Estimates, from a fitted model

For each compound: ML-estimated refractive index; ML-estimated melting point [K]
Ba5Ta1.09Nb2.91O15: 2.14, 1980
NH<sub>4</sub>SrF<sub>3</sub> (Pm-3m): 1.45, 708
TbGaO<sub>3</sub>: 2.02, 2063
Cs<sub>7</sub>Mg<sub>3</sub>BrCl<sub>14</sub>: 1.60, 787
AlBa2ScCu2O7: 2.17, 1818
Nb2CuF12: 1.51, 627
ordered BaCaAl<sub>2</sub>O<sub>5</sub>: 1.80, 1931
CuFe(SiO<sub>3</sub>)<sub>2</sub>: 1.99, 1440
Ba<sub>2</sub>FeF<sub>7</sub>: 1.54, 1153
Sr<sub>2</sub>CaGe<sub>2</sub>O<sub>7</sub>: 1.72, 1772
TaAg<sub>3</sub>Te<sub>4</sub>: 2.85, 1015
RbZn<sub>4</sub>SbO<sub>7</sub>: 1.88, 1687
Cd<sub>9</sub>B<sub>2</sub>C<sub>4</sub>Cl<sub>8</sub> (Cmcm): 2.07, 754
LiTiO<sub>4</sub>·3H<sub>2</sub>O: 1.71, 560
RbScTiO<sub>4</sub> (Pbcm): 1.91, 1694
Re<sub>3</sub>Ag<sub>4</sub>SbO<sub>15</sub>: 2.10, 766
BaSrCuF<sub>6</sub> (Fm-3m): 1.46, 1349
La<sub>2</sub>CaP<sub>2</sub>O<sub>9</sub>: 1.77, 1845
AsH3 (P213): 1.86, 231
GaAs0.9Bi0.1: 3.70, 1236
CsBiF<sub>4</sub>: 1.63, 877
I<sub>2</sub>O<sub>7</sub>: 1.98, 465
BH<sub>8</sub>N<sub>4</sub>Na: 1.53, 569
Cs<sub>2</sub>SiCl<sub>6</sub>: 1.62, 708
NaTaMoO<sub>6</sub> (Fd-3m): 2.02, 1432
Ba<sub>3</sub>Al<sub>2</sub>Ge<sub>3</sub>O<sub>12</sub>: 1.74, 1804
Ni<sub>2</sub>MnS<sub>3</sub>: 3.36, 1282
ZnSiSb<sub>2</sub>: 3.86, 944
RbBaInSi<sub>2</sub>O<sub>7</sub> (P2<sub>1</sub>/c): 1.70, 1709
MnGe8N6O9: 1.90, 1520
Y<sub>0.3</sub>Ti<sub>0.7</sub>O<sub>1.9</sub>: 2.26, 2004
TaTeF<sub>11</sub>: 1.38, 346